Neural-network predictions

[ML-DFT (r2SCAN)] orthorhombic La2PdSiO6 in P2_12_12_1: ion-clamped dielectric constant = 4.41
[ML-RPBE] tetragonal La14MgAl(101) in P4/mmm: CO adsorption energy using the revised PBE functional of Hammer, Hansen and Nørskov = -2.27 eV
[ML-r²SCAN+rVV10] R-3m YOF(0001) on Fm-3m KCl(110) (remark: this method failed a lab check): interfacial work of separation = 0.35 J m-2
[ML-r²SCAN+U+rVV10] orthorhombic MoBr2F2 in Cmce: enthalpy of formation = -1.58 eV atom⁻¹